ML estimates for materials that may not exist.

1. Na3RuH7 [Cmc21], temperature: 300: ML-DFT (r2SCAN) mean lattice thermal conductivity with one isotope of each element at 300 K by the Boltzmann equation in r2SCAN 2.3 W/(m K)
2. rhombohedral Sr2RbIO6 [R-3, no. 148], temperature: 300 K: ML-DFT (r2SCAN) isotopically pure lattice thermal conductivity 1.4 W/(m K)
3. K28HgGe7P14 [R-3], temperature: 300: ML-DFT (r2SCAN) mean lattice thermal conductivity with one isotope of each element at 300 K by the Boltzmann equation in r2SCAN 0.5 W/(m K)
4. orthorhombic GaRbGeAs4 [Pnma, no. 62], temperature: 300 K: ML-r2SCAN+rVV10 isotopically pure lattice thermal conductivity 2.6 W/(m K)